Machine-learning estimates for materials that may not exist (not calculations).

1. strontium pyroborate (001) [P2_1/c]/tin selenide (100) [Pnma] stack: ML-r²SCAN+rVV10 (remark: this method failed a lab check) separation work 0.54 J/m²
2. titanium digermanide (010) [Fddd]/Ti5Se4(100) [I4/m] stack: ML-r²SCAN+rVV10 (remark: this method failed a lab check) separation work 1.05 J/m²
3. Co2Al9(001) [P2_1/c]/silicon nitride (0001) [P6_3/m] stack: ML-r²SCAN+rVV10 (remark: this method failed a lab check) separation work 3.27 J/m²
4. Pt3Te4(0001) [R-3m]/Si3Ge(110) [P-4m2] [diamond structure (100)] stack: ML-r²SCAN+rVV10 (remark: this method failed a lab check) separation work 1.11 J/m²
5. Nb2B3(111) [Cmcm]/yttrium oxide (110) [Ia-3] stack: ML-r²SCAN+rVV10 (remark: this method failed a lab check) separation work 1.69 J/m²
6. Ba3As14(010) [P2_1/c]/Ca3SiO(110) [Pnma] stack: ML-r²SCAN+rVV10 (remark: this method failed a lab check) separation work 1.26 J/m²
7. thorium oxytelluride (001) [P4/nmm]/aluminum arsenide (110) [F-43m] stack: ML-r²SCAN+rVV10 (remark: this method failed a lab check) separation work 0.22 J/m²
8. tellurium trioxide (0001) [R-3c]/LaMg3(111) [Fm-3m] stack, coincidence cell 3: ML-r²SCAN+rVV10 (remark: this method failed a lab check) separation work 6.12 J/m²
9. P-3m1 HfS2(0001) on Pbcn BiVO4(010): ML-r²SCAN+rVV10 (remark: this method failed a lab check) separation work 0.30 J/m²
10. Pnma TlAgTe(001) on Pm-3m BaPdSe3(100): ML-r²SCAN+rVV10 (remark: this method failed a lab check) separation work 0.79 J/m²
11. Pbca PdS2(001) on Pnma Sb2Se3(100): ML-r²SCAN+rVV10 (remark: this method failed a lab check) separation work 0.27 J/m²
12. dysprosium(0001) [P6_3/mmc]/gadolinium scandate (100) [Pnma] stack: ML-r²SCAN+rVV10 (remark: this method failed a lab check) separation work 2.03 J/m²
13. barium oxide (100) [Fm-3m]/CaZrN2(01-12) [R-3m] stack: ML-r²SCAN+rVV10 (remark: this method failed a lab check) separation work 0.84 J/m²
14. cobalt monogermanide (100) [C2/m]/scandium vanadate (101) [I4_1/amd] stack: ML-r²SCAN+rVV10 (remark: this method failed a lab check) separation work 0.91 J/m²
15. divanadium carbide (110) [Pbcn]/tungsten diselenide (0001) [P6_3/mmc] stack: ML-r²SCAN+rVV10 (remark: this method failed a lab check) separation work 1.60 J/m²
16. beryllium telluride (110) [F-43m]/silicon(100) [Fd-3m] stack, coincidence cell 2: ML-r²SCAN+rVV10 (remark: this method failed a lab check) separation work 1.04 J/m²